Surrogate-model predictions

TbHg(100) [Pm-3m] on LaCuOS(001) [P4/nmm] by ML-predicted r2SCAN+rVV10 (remark: this method failed a lab check: work of separation) → work of separation 2.63 J/m²
MoO2(100) [P42/mnm] on Pb(110) [Fm-3m] by ML-predicted r2SCAN+rVV10 → work of separation 0.69 J/m²
LaRh2(100) [Fd-3m] on BiOCl(001) [P4/nmm] by ML-predicted r2SCAN+rVV10 (remark: this method failed a lab check: work of separation) → work of separation 0.94 J/m²
Fm-3m Rb2O(100) on Fm-3m Li3Sb(100) by ML-predicted r2SCAN+rVV10 → work of separation 1.34 J/m²